ML-r2SCAN+rVV10 predicts that RhClF6 [#4] has an effective mass of electrons of 15.1 mₑ.
ML-r2SCAN+rVV10 gives C4H6N10 [#14] an effective mass of electrons of 6.3 mₑ.
ML-DFT (r2SCAN) gives Li3InZrSiO4(PO4)2 [#9] a bulk modulus K of 103 GPa.
ML-r2SCAN+rVV10 predicts that B16BiAs8P7 [#82] has an effective mass of electrons of 0.38 mₑ.
ML-DFT (r2SCAN) gives fluorine in cobalt at 600 K a Gibbs free energy of grain boundary segregation of -1.29 eV.
ML-r2SCAN+rVV10 gives amorphous 58SiO2–28.4ZnO–7.4Al2O3–6.2La2O3 (mol%) (remark: a learned potential made the glass) an elastic modulus of 77 GPa.
ML-r2SCAN with HSE06 band edges gives an interstitial H atom (H_i) in Ag5AsS4 [#36] (growth conditions most conducive to defect formation) (remark: further charges may be stable) a defect formation energy E^f for a mid-gap Fermi level of 1.13 eV.
ML-DFT (r2SCAN) gives Nb3Au on CdTe(110) a γ_int of 0.93 J m-2.
ML-DFT (r2SCAN) gives the PdAs2–Si(111) interface a γ_int of 0.62 J m-2.
ML-hybrid DFT (HSE06) gives BaLu2Si3O10 [#11] a predicted VBM–CBM gap of 6.57 eV.
ML-r2SCAN+rVV10 predicts that amorphous 54.5HfO2–13.6Al2O3–23.9ZrO2–8TiO2 (mol%) (remark: a learned potential made the glass) has an elastic modulus of 146 GPa.
ML-r2SCAN+U gives ThSn2O6 [#186] a shear modulus of elasticity of 63 GPa.